Rough figures, taken from calculations and perturbed at random

When a defect pair of Cl incorporated on the O sublattice and Cl incorporated on the O sublattice in α-Al$_{2}$O$_{3}$ is calculated with approximate HSE06, the binding energy E$_{b}$ (positive = bound) for E$_{F}$ at midgap is 0.02 eV.
We ran approximate HSE06 on N on O's site in HfZrO4 (space group Pc) (an ordered alloy) (remark: the host may rearrange around N_O(+7); N_O(+7) may not be converged; the host may rearrange around N_O(+5); N_O(+5) may not be converged) and found that its (+7/+5) transition level above the valence band is 0.45 eV.
We ran approximate HSE06 on Al on Si's site next to N on O's site in ZrSiO4 (space group I41/amd) and found that its binding energy E$_{b}$ (positive = bound) for neutral pair from neutral constituents is 0.61 eV.
We ran approximate HSE06 on a defect pair of a substitutional Se atom and a substitutional Se atom in Si-I and found that its (+2/+1) double donor level above the valence band is 1.16 eV.
We ran approximate HSE06 on a defect pair of Mg incorporated on the Hf sublattice and N incorporated on the O sublattice in monoclinic HfO$_{2}$ (space group #14) and found that its (0/-3) transition level above the valence band is 2.85 eV.
When Cl migration by the interstitial mechanism in WS2 (space group P63/mmc) (bulk 2H, charge -1) is calculated with approximate r²SCAN (remark: r2SCAN's barrier changed by -0.32 eV from the smaller supercell to the larger, so it may not be converged in the cell's size), the migration barrier in the (0 0 1) plane is 2.21 eV.
We ran approximate r²SCAN on Ar migration by the interstitial mechanism in Ga2O3 (space group C2/m) (β-phase, charge 0) and found that its migration barrier E$_{m}$ in the [0 1 0] direction is 0.04 eV.
When a lanthanum–oxygen divacancy in hexagonal La$_{2}$O$_{3}$ (space group #164) is calculated with approximate HSE06 (remark: v_La–v_O(-5) may not be converged), the binding energy E$_{b}$ (positive = bound) for V$_\text{La}$ (q = -3) + V$_\text{O}$ (q = -2) -> (V$_\text{La}$–V$_\text{O}$) (q = -5) is -0.83 eV.
When a defect pair of N incorporated on the O sublattice and Si incorporated on the Y sublattice in cubic Y$_{2}$O$_{3}$ (space group #206) is calculated with approximate HSE06, the (+3/+2) triple donor level below the conduction band is 4.06 eV.
We ran approximate HSE06 on P on Si's site next to a vacancy of C in 4H-SiC (space group P63mc) and found that its binding energy E$_{b}$ (positive = bound) for P$_\text{Si}$ (q = +1) + V$_\text{C}$ (q = 0) -> (P$_\text{Si}$–V$_\text{C}$) (q = +1) is 0.97 eV.
When a defect pair of Mn incorporated on the Ga sublattice and P incorporated on the N sublattice in wurtzite GaN (space group #186) is calculated with approximate HSE06, the binding energy E$_{b}$ (positive = bound) for neutral pair from neutral constituents is 0.49 eV.
We ran approximate r²SCAN on diffusion of interstitial B in rock salt MgO (q = +3) and found that its E$_{mig}$ for 3D diffusion is 2.45 eV.